Estimated by a model fitted to DFT

zinc-blende ZnS, C_S-Si_Zn complex by ML-estimated HSE06 -> binding energy in the neutral charge state 4.91 eV
zinc-blende GaP, substitutional F on the P site directly beside C on the P sublattice by estimated HSE06 -> charge-conserving binding energy for C_P(-1) + F_P(+1) → C_P–F_P(0) 0.53 eV
cubic diamond (C), Ga on C's site next to interstitial Be by ML-predicted HSE06 -> neutral-state association energy 4.06 eV
m-HfO2, one Cu atom in an interstitial position and interstitial K on neighbouring sites by estimated HSE06 -> binding energy when E_F lies at mid-gap -0.02 eV
wurtzite AlN, Co_i-Fe_i complex by estimated HSE06 -> pair binding energy at total charge +4 -1.54 eV
wurtzite GaN (space group P63mc), nearest-neighbour pair of Mo occupying one Ga site and the Ca_Ga substitutional defect by ML-estimated HSE06 -> equilibrium binding energy at mid-gap 1.09 eV
β-Ga2O3, Cu on Ga's site next to Ge on Ga's site by ML-predicted HSE06 -> charge-conserving binding energy for Cu_Ga(0) + Ge_Ga(+1) → Cu_Ga–Ge_Ga(+1) 0.17 eV
rutile SnO2, P_Sn-C_i pair by ML-HSE06 -> binding energy of the +5 complex -0.19 eV
hexagonal La2O3 (space group P-3m1), O vacancy in the first coordination shell of the Mn interstitial by surrogate HSE06 -> binding energy (attraction positive) for v_O(+2) + Mn_i(+1) → v_O–Mn_i(+3) 0.32 eV
β-Si3N4, extra H atom between lattice sites adjacent to the Na_Si substitutional defect by ML-HSE06 -> binding energy (positive if they attract) (between neutral defects) 4.92 eV
zinc-blende InP, substitutional Ag on the In site with the V_In defect as its nearest neighbour by ML-HSE06 -> binding energy of the -1 complex 0.87 eV
diamond cubic Si (space group Fd-3m), H at a Si site next to a Mn_i interstitial by ML-HSE06 -> stabilization energy of the pair in H_Si(-1) + Mn_i(+1) → H_Si–Mn_i(0) 1.69 eV